Surrogate-model predictions

Formula & Space group & System & Functional & Result \\
\hline
Hf0.5Zr0.5O2 in hafnia's polar orthorhombic form, with Hf and Zr in alternate (001) planes & - & W-on-Hf substitution next to Ta at a site normally held by Hf & surrogate HSE06 & binding energy (positive if they attract) (Ta_Hf(+1) + W_Hf(0) → Ta_Hf–W_Hf(+1)) 0.14 eV \\
diamond cubic Si & Fd-3m & Al on Si's site next to interstitial N & surrogate HSE06 & binding energy (positive if they attract) (Al_Si(-1) + N_i(+1) → Al_Si–N_i(0)) 1.15 eV \\